Surrogate-model predictions

Cmcm ZrGe2(010) on Immm Li2PdO2(001) was studied in estimated r2SCAN+rVV10 (remark: this method failed a lab check: work of separation), where its work of separation per unit area equals 1.97 J m⁻².
the fluorite-type HgF$_{2}$(111)/rhombohedral Al$_{4}$C$_{3}$(0001) interface was studied in estimated r2SCAN+rVV10, where its work of separation per unit area equals 1.93 J m⁻².